Estimates, from a fitted model

Columns: ML-estimated static dielectric constant; ML-estimated highest optical phonon frequency [THz]; ML-estimated formation enthalpy [eV/atom]; ML-estimated bulk modulus [gigapascals]; ML-estimated bandgap [eV]
Ca12Zn17O29 | 13 18.5 -2.4 110 4.06
Ni₀.₉₈Pt₀.₀₂O | 12 13.2 -1.2 190 3.69
Pnma CeNbO₆Rh | 24 23.1 -2.6 160 1.81
Y₀.₅₁Ho₀.₄₉PO₄ | 8 32.4 -3.4 140 8.11
KAs₂LiO₆ | 7.5 28.6 -1.8 46 5.03
CaBi₂(RhO₄)₂ | 26 20.2 -1.5 120 0.54
CaHo2CuO5 | 16 20.9 -3.1 140 2.39
Li₂W₂S₇ | 10 15.8 -0.76 22 1.90
PrCdPO | 21 12.4 -1.9 90 1.99
CeTeNbO₆ | 25 25.4 -2.6 80 2.63
Sr1.97Ba0.03YNbCe0.016O6.032 | 30 23.6 -3.4 140 3.92
BaZrGa₂TeS₇ | 15 12.7 -1.3 34 2.26
LuAlTe₃ | 12 9.27 -1.0 27 1.42
Sr₁.₉Ca₀.₁InNbLa₀.₀₃₆O₆.₀₅₄ | 26 23.7 -2.9 150 3.61
Ba₂AlSbO₆ | 15 22.2 -2.9 170 3.82
Ca₂BaSi₁.₉₂Ge₀.₀₈O₇ | 11 30.5 -3.4 90 6.38
Fd-3m Bi₂NiO₄ | 20 19.1 -1.3 73 2.45
CoCVO₆ | 9 46.4 -1.7 59 1.96
P-42₁m Ba₂Si₂HgO₇ | 10 29.7 -2.9 90 4.19
SrCoB3Te7 | 14 19.5 -0.32 32 0.92
Ca₄NdAu₃O₁₀ | 13 19.7 -2.1 110 2.34
IF | 5.7 12.4 -0.9 12 2.18
Sr2MgTi2O7 | 54 22.9 -3.4 150 3.49
Hf₃GeO₈ | 19 23.1 -3.4 240 5.67
PbSn0.76Ti0.24O3 | 180 23.1 -1.8 110 3.43
SmAs₀.₆P₀.₄O₄ | 11 29.5 -3.0 140 5.83
SrBa₂Ge₆Te₁₂N₂ | 18 15.7 -0.58 27 0.89
In₁₂TiO₂₀ | 17 21.5 -2.0 170 3.71
Rb₀.₉₆K₀.₀₄FeF₄ | 7.7 17.0 -2.8 43 3.55
PbTi0.6Sn0.4O3 | 702 21.8 -2.1 100 3.35
TlCdP₃O₆ | 9 32.8 -1.9 38 4.10
Bi₀.₁₄Y₀.₈₆VO₄ | 14 26.8 -3.0 130 3.29